ML-r²SCAN gives a-SiBaO$_x$N$_y$ (Si:Ba = 92:8, O:N = 50:50) (remark: a learned potential made the glass) a static dielectric constant of 7.22.

ML-r²SCAN+rVV10 with HSE06 band edges gives Fm-3m KH(100) on Fd-3m MgSc2S4(100) a VBO (KH − MgSc2S4) of 1.30 eV.

ML-r²SCAN+rVV10 with HSE06 band edges predicts that Fm-3m KCl(110) on P4/nmm WO3(001) has a VBO (KCl − WO3) of 0.84 eV.

ML-HSE06 with spin–orbit coupling gives ZnS0.125Te0.875/In0.6875Al0.3125As on InP(110) (remark: this method failed a lab check) a VBO (ZnS0.125Te0.875 − In0.6875Al0.3125As) of 0.01 eV.

ML-r²SCAN gives paired Mo-on-Si and Si-on-Mo antisites in cubic Mo1 Si1 Ti2 [F-43m] (charge: 0) an energy cost of swapping two nearby atoms of 1.07 eV.

ML-HSE06 with spin–orbit coupling predicts that InAs0.5Sb0.5/Hg0.5625Cd0.4375Te on CdTe(110) (remark: this method failed a lab check) has a VBO (InAs0.5Sb0.5 − Hg0.5625Cd0.4375Te) of 0.18 eV.

ML-r²SCAN on a learned potential's paths gives Mg_i migration in orthorhombic Mg1 N4 Ta2 [Pnma] (ion charge: 3, path: the easiest) an activation barrier for hopping of 0.94 eV.

ML-r²SCAN+rVV10 gives a tantalum carbide (100)/gold(111) stack (remark: this method failed a lab check) a work of separation (WoS) of 1.83 J/m².

ML-r²SCAN predicts that the orthorhombic B4 Os1 Tc1(001) surface [Pmmn] has a surface energy per unit area of 3.12 J/m².

ML-RPBE gives the monoclinic Hg1 S6 Ti3(010) surface [C2/m] an adsorption energy of atomic oxygen at the GGA-RPBE level of 0.61 eV.

ML-r²SCAN with HSE06 band edges predicts that the point defect Mg_Mo in monoclinic Mg1 Mo1 O4 [P2/c] (at the allowed chemical potentials that minimize its formation energy) (remark: further charges may be stable) has a formation energy ΔEf with the Fermi level at the center of the bandgap of 5.78 eV.

ML-r²SCAN+rVV10 gives a cadmium fluoride (110)/barium aluminate (0001) stack (remark: this method failed a lab check) a work of separation (WoS) of 1.93 J/m².

ML-r²SCAN gives Li and H on each other's sites in LiHSeO3 [P212121] (charge: 0) an energy cost of swapping two nearby atoms of 0.53 eV.

ML-r²SCAN predicts that monoclinic Co4 Ge2 Hf2 Zr1 [P2_1] has an estimated band gap Eg of 0.04 eV.

ML-r²SCAN+rVV10 gives the rhombohedral P2 Pb1 S6(0001) surface [R3] (from the bulk band edges) an ionisation energy of 6.36 eV.

ML-r²SCAN with HSE06 band edges gives the point defect V_O in tetragonal La2 Ni1 O5 Ra1 [P4/mbm] (at the allowed chemical potentials that minimize its formation energy) (remark: further charges may be stable) a formation energy ΔEf with the Fermi level at the center of the bandgap of 0.79 eV.

ML-r²SCAN+U predicts that monoclinic As1 Bi7 Ni4 O24 [P2/c] has a bulk modulus B of 149 GPa.

ML-r²SCAN gives trivanadium silicide on top of AlGaN2(000-1) an interfacial energy of 0.73 J/m².

ML-r²SCAN predicts that monoclinic Al14 Au8 Mg3 Sc3 [C2/m] has an elastic shear modulus of 49 GPa.

ML-r²SCAN+rVV10 gives Be4GeTe5 [P63mc] an electron band mass of 0.43 m_0.

ML-r²SCAN+rVV10 gives a KHoS2(0001)/tetragonal barium titanate (100) stack, lattice match 2 (remark: this method failed a lab check) a work of separation (WoS) of 0.48 J/m².

ML-HSE06 with spin–orbit coupling predicts that Ge/AlAs0.8125P0.1875 on Ge(001) (remark: this method failed a lab check) has a CBO (AlAs0.8125P0.1875 − Ge) of -0.14 eV.

ML-r²SCAN predicts that melt-quenched amorphous Sc11Si28P38H23 (mass density 2.526 g cm⁻³) (remark: a learned potential made the glass) has a static dielectric constant of 16.4.

ML-HSE gives the monoclinic K2 Pr1 S4 Sb1(31-1) surface [C2] (from the bulk band edges) (remark: 4f levels left out) an ionisation energy of 4.65 eV.